Machine-learning estimates.

At the ML-r²SCAN level, CuAg3Se2O4F7 (P2_1) shows a hole polaron binding of 204 meV. According to ML-r²SCAN, TiTePdS2O4 (Ibam) has a hole polaron binding of 89 meV. According to ML-r²SCAN, Cs3PS4 (P-42_1c) has a hole polaron binding of 123 meV. At the ML-r2SCAN+rVV10 and r2SCAN level, Cs3MnF7 (P1) shows a hole polaron binding of 327 meV. At the ML-r²SCAN level, HoNbO4 (C2/c) shows a hole polaron binding of 273 meV. At the ML-r2SCAN+rVV10 and r2SCAN level, SO3 (Pc) shows a hole polaron binding of 415 meV. At the ML-r²SCAN level, Li4CoFeS4 (P1) shows a hole polaron binding of 102 meV. According to ML-r²SCAN, Ba2GaNbO6 (C2/m) has a hole polaron binding of 281 meV.